Machine-learning estimates, not calculations

Task: estimate the ML-estimated HSE06 result for substitutional Lu on the Hf sublattice paired with a Mg atom occupying a Hf site in monoclinic HfO2.
Answer: binding energy in the neutral charge state 0.86 eV